Estimated by a model fitted to DFT

[ML-estimated r2SCAN+rVV10] Ni(111) [Fm-3m]/SnF3(100) [Fm-3m] interface (remark: this method failed a lab check: work of separation): work of separation = 0.5 J/m²
[ML-estimated r2SCAN+rVV10] Ta4AlC3(0001) [P63/mmc]/NdZn(110) [Pm-3m] interface: work of separation = 3.21 J/m²
[ML-estimated r2SCAN+rVV10] Cr3Si(100) [Pm-3n]/TbZn(100) [Pm-3m] interface: work of separation = 3.57 J/m²
[ML-estimated r2SCAN+rVV10] Nb3Al2C(110) [P4132]/Ta3Al2C(110) [P4132] interface: work of separation = 6.02 J/m²
[ML-estimated r2SCAN+rVV10] P63/mmc Nb2AlC(10-10) on R-3m PtCoO2(11-20): work of separation = 2.44 J/m²
[ML-estimated r2SCAN+rVV10] CuAl(001) [C2/m]/TiNiSn(110) [F-43m] interface (remark: this method failed a lab check: work of separation): work of separation = 2.83 J/m²
[ML-estimated r2SCAN+rVV10] Pm-3m ThTe(110) on Pm-3m SrTl(100): work of separation = 1.37 J/m²
[ML-estimated r2SCAN+rVV10] Hf(0001) [P63/mmc]/TlBiTe2(01-12) [R-3m] interface (remark: this method failed a lab check: work of separation): work of separation = 2.18 J/m²
[ML-estimated r2SCAN+rVV10] Bi4O7(010) [P-1]/InAs(110) [F-43m] interface: work of separation = 0.29 J/m²
[ML-estimated r2SCAN+rVV10] Pnnm NiSb2(101) on Pnnm CaCl2(010) (remark: this method failed a lab check: work of separation): work of separation = 0.33 J/m²
[ML-estimated r2SCAN+rVV10] Cu2ZnSnS4(100) [I-4]/Sr2ZnN2(001) [I4/mmm] interface: work of separation = 0.73 J/m²
[ML-estimated r2SCAN+rVV10] Mg(10-11) [P63/mmc]/InAs(110) [F-43m] interface (remark: this method failed a lab check: work of separation): work of separation = 1.13 J/m²
[ML-estimated r2SCAN+rVV10] AlInAs2(100) [P-4m2] [zincblende (110)]/SrS2(001) [I4/mcm] interface: work of separation = 1.44 J/m²
[ML-estimated r2SCAN+rVV10] LiCl(100) [Fm-3m]/SiO2(001) [P41212] interface: work of separation = 1.24 J/m²
[ML-estimated r2SCAN+rVV10] Os(10-11) [P63/mmc]/V3B2(100) [P4/mbm] interface: work of separation = 5.94 J/m²
[ML-estimated r2SCAN+rVV10] Pt(100) [Fm-3m]/AgScSe2(10-10) [P-3m1] interface (remark: this method failed a lab check: work of separation): work of separation = 2.34 J/m²
[ML-estimated r2SCAN+rVV10] P63/mmc WS2(0001) on P-31m SrSb2O6(11-20): work of separation = 0.36 J/m²
[ML-estimated r2SCAN+rVV10] Fm-3m NaCl(110) on I4/mmm Ba2ZrO4(001): work of separation = 0.52 J/m²
[ML-estimated r2SCAN+rVV10] AuZn(100) [Pm-3m]/BP(110) [F-43m] interface (remark: this method failed a lab check: work of separation): work of separation = 2.08 J/m²
[ML-estimated r2SCAN+rVV10] Nb3S4(11-20) [P63/m]/LaCuO2(11-20) [R-3m] interface (remark: this method failed a lab check: work of separation): work of separation = 0.84 J/m²
[ML-estimated r2SCAN+rVV10] Pnma LaInO3(110) on P63/mmc ScAl3C3(0001): work of separation = 2.63 J/m²
[ML-estimated r2SCAN+rVV10] ZrPtGe(100) [Pnma]/Nb3Au(110) [Pm-3n] interface: work of separation = 4.36 J/m²
[ML-estimated r2SCAN+rVV10] Mo(110) [Im-3m]/Nb3Au(111) [Pm-3n] interface: work of separation = 4.41 J/m²
[ML-estimated r2SCAN+rVV10] Pm-3m LiTl(110) on Fm-3m Ir2P(111): work of separation = 2.41 J/m²
[ML-estimated r2SCAN+rVV10] YF3(001) (β-YF3 type) covered by Ce(111) (remark: this method failed a lab check: a work of adhesion's change between two substrates): work of separation = 1.2 J/m²
[ML-estimated r2SCAN+rVV10] CuAl2(110) [I4/mcm]/PdAs2(111) [Pa-3] interface: work of separation = 2.54 J/m²
[ML-estimated r2SCAN+rVV10] Ti5Si4(101) [P41212]/PdGa(100) [P213] interface: work of separation = 2.82 J/m²
[ML-estimated r2SCAN+rVV10] Fd-3m LaRu2(100) on I4/mmm Ca4Sb2O(001) (remark: this method failed a lab check: work of separation): work of separation = 1.38 J/m²
[ML-estimated r2SCAN+rVV10] Fd-3m Ge(110) on Fm-3m Rb2SnCl6(110): work of separation = 0.71 J/m²
[ML-estimated r2SCAN+rVV10] SiTe2(0001) [P-3m1]/SrSe(100) [Fm-3m] interface (remark: this method failed a lab check: work of separation): work of separation = 0.33 J/m²
[ML-estimated r2SCAN+rVV10] P4/mbm V3B2(201) on Fm-3m Cu(110): work of separation = 3.87 J/m²
[ML-estimated r2SCAN+rVV10] AlAs(100) [F-43m]/ScAl3C3(0001) [P63/mmc] interface: work of separation = 2.81 J/m²